# Approximate values from a learned model for real and hypothetical materials

* Mg (space group I4/mmm), single aluminum impurity atom: ML-DFT (r2SCAN) solution energy referenced to the solute's elemental chemical potential 0.00 eV
* Pd3SbAl2 (space group P-6m2): ML-DFT (r2SCAN) ħω_p 5.50 eV
* Mn3Mg4(001) slab (space group I4/mmm): ML-DFT (r2SCAN) E_vac − EF 3.35 eV
* InPtRh4 (space group Cmmm): ML-DFT (r2SCAN) predicted energy band gap 0.00 eV
* WTbO4F (space group P21/c): ML-DFT (r2SCAN) κL (avg., isotopically pure, 300 K, r2SCAN-BTE) 2.54 W/(m K)
* Sn2Ag6Ca(0001) slab (space group R-3m): ML-r2SCAN+rVV10 γ_surf 0.92 J/m^2
* rhombohedral KDyS2(10-11) grown on rhombohedral Sb2Te3(0001), lattice match 2: ML-r2SCAN+rVV10 with HSE06 band edges (remark: 4f levels left out) valence band offset (KDyS2 relative to Sb2Te3) -0.88 eV
* C14H12N2O4S (space group P21): ML-r2SCAN+rVV10 (remark: without LO-TO splitting) ω_max(Γ) 3247 1/cm
* AgTmBa2Te4 (space group P-62c), at 300 K: ML-r2SCAN+rVV10 isotopically pure κph 1.09 W/(m K)
* BaTiO3/Ba0.5Pb0.5Sn0.5Ti0.5O3 on Sr0.5Ca0.5HfO3(001): an ML model of a dielectric-dependent hybrid with spin–orbit coupling (remark: this method failed a lab check) valence band offset (BaTiO3 relative to Ba0.5Pb0.5Sn0.5Ti0.5O3) -0.05 eV
* Ti3CSi5 (space group R32): ML-DFT (PBEsol) resistivity ρ at 300 K 16.8 μΩ-cm
* amorphous Si60Ta33Mg7 oxide: ML-DFT (r2SCAN) (remark: a learned potential made the glass) predicted band gap including tail states 3.86 eV
* ZrO2 (space group P21/c), substitutional Nb on the Zr site (NbZr), in the growth that favours it most: ML-r2SCAN with HSE06 band edges (remark: further charges may be stable) formation energy with the Fermi level at midgap -0.25 eV
* AuNiLa2 (space group P4/mbm): ML-DFT (r2SCAN) ΔHf -0.52 eV per atom
* BaSr2Si2O7 (space group P-421m): ML-r2SCAN+U (remark: without LO-TO splitting) ω_max(Γ) 1008 1/cm
* orthorhombic Ru2Si(100)/orthorhombic Si2N2O(100): ML-r2SCAN+rVV10 (remark: this method failed a lab check) interface separation energy 2.85 J/m^2
* Al3Fe4Ta (space group P4/mmm), Fe/Ta site exchange, charge: 0: ML-DFT (r2SCAN) defect formation energy E_form of a closely spaced antisite pair 0.28 eV
* Ti4Ni3SrO12 (space group Im-3): ML-hybrid DFT (HSE06) predicted energy band gap 3.19 eV
* Hg3Mn2WO9 (space group P-3m1): ML-r2SCAN+U ΔHf -1.44 eV per atom
* AcScTeO6 (space group P-31c): ML-DFT (r2SCAN) electronic dielectric constant 3.61
* cubic GeTe(100)/orthorhombic CaSO4(100): ML-r2SCAN+rVV10 (remark: this method failed a lab check) interface separation energy 0.27 J/m^2
* HfTi4N6 (space group C2/m): ML-DFT (r2SCAN) predicted energy band gap 0.00 eV
* SrTe (space group P63/mmc), (11-24) surface: ML-r2SCAN+rVV10 VBM depth below vacuum 4.51 eV
* ScCoF5 (space group C2/c): ML-hybrid DFT (HSE06) predicted energy band gap 5.12 eV